These calculated values have been blurred a little, so none is exact

Compound & Space group & Case & Functional & Result \\
\hline
CdTe & - & complex formed by P replacing Te and In replacing Cd & approximate HSE06 & binding energy (positive if they attract) (In_Cd(+1) + P_Te(-1) → In_Cd–P_Te(0)) 0.9 eV \\
TiC & Fm-3m & B migration by the interstitial mechanism, rock-salt & approximate r2SCAN & migration barrier (in all three dimensions) 1.38 eV \\
Cu2O & Pn-3m & Na on Cu's site next to Zn on Cu's site & approximate HSE06 & binding energy (positive if they attract) (between neutral defects) -0.4 eV \\
Si & - & complex formed by a Ge substitutional and an Al substitutional & approximate HSE06 & binding energy (positive if they attract) (Fermi level at the conduction band's bottom) -0.03 eV \\
ZnTe & F-43m & Hf migration by the interstitial mechanism, zinc-blende, charge +2 & approximate r2SCAN & migration barrier (in all three dimensions) 1.09 eV \\
AlN & - & complex formed by Zn replacing Al and Ga replacing Al & approximate HSE06 & binding energy (positive if they attract) (Ga_Al(0) + Zn_Al(+1) → Ga_Al–Zn_Al(+1)) -0.09 eV \\
alpha-Al$_2$O$_3$ & - & complex formed by Zr replacing Al and Ca replacing Al & approximate HSE06 & transition level above valence band (-1/-2) 7.91 eV \\
monoclinic HfZrO$_4$ & Pc, monoclinic & complex formed by F replacing O and F replacing O, chemically ordered alloy & approximate HSE06 & binding energy (positive if they attract) (Fermi level at mid-gap) 0.17 eV \\